Predictions of a model fitted to DFT for known or invented materials.

At the ML-r2SCAN+rVV10 level, Nb(110) deposited on Si2N2O(110) (sinoite type) (remark: this method failed a lab check) shows a work of separation of 2.55 J m⁻².
According to an ML model of the study of a defect (r2SCAN, against HSE06's band edges), interstitial H in orthorhombic aluminum molybdate (remark: further charges may be stable) has a defect formation energy at mid-gap under the most favorable growth conditions of 0.48 eV.
According to ML-DD-RSH-CAM, a Li-site vacancy in orthorhombic Li2SnSiS4 in No. 31 (remark: further charges may be stable) has an E(0/-) - E_VBM of 0.43 eV.
According to ML-r2SCAN+rVV10, Si14C74N12 glass (at.%, mass density 2.395 g cm⁻³) (remark: a learned potential made the glass) has a modulus of elasticity in tension of 233 GPa.